Surrogate-model predictions

We ran ML-estimated r²SCAN+rVV10 on rhombohedral AlF3(11-20)/rhombohedral TlSbTe2(0001) and found that its W_sep is 0.25 J m-2.
When P-421c Pd4S(100) on P42/mnm NiF2(100) is calculated with ML-estimated r²SCAN+rVV10 (remark: this method failed a lab check: work of separation), the W_sep is 0.76 J m-2.